Estimated by a model fitted to DFT

Formula & Method & Remark & W_sep [J m-2] \\
\hline
film of orthorhombic Co2Si (100) on tetragonal ZrS (001) & surrogate r²SCAN+rVV10 & - & 2.96 \\
Cmcm SrSn(001) on P63/mmc Mg(0001) & surrogate r²SCAN+rVV10 & - & 0.96 \\
P63/mmc Ti(0001) on Pm-3m ScAl3(110) & surrogate r²SCAN+rVV10 & - & 3.35 \\
film of tetragonal NbAs (103) on rhombohedral SrCN2 (11-20) & surrogate r²SCAN+rVV10 & this method failed a lab check: work of separation & 0.77 \\
film of rock-salt HgPo (110) on hexagonal Ta2AlC (0001) & surrogate r²SCAN+rVV10 & - & 2.86 \\
film of orthorhombic Ti3B4 (001) on orthorhombic CaTi2O4 (010) & surrogate r²SCAN+rVV10 & - & 3.36 \\
film of cubic NiMnSb (100) on orthorhombic Rb2P3 (111) & surrogate r²SCAN+rVV10 & this method failed a lab check: work of separation & 1.49 \\
Rh (001)–β-gallia-type Ga2O3 (010) interface & surrogate r²SCAN+rVV10 & this method failed a lab check: a work of adhesion's change between two substrates & 2.23 \\